# Surrogate-model predictions for real and hypothetical materials

(10-10)-oriented Ti2SiSe2 surface (P-3c1) by ML-r²SCAN+D4 → electron work function 5.11 eV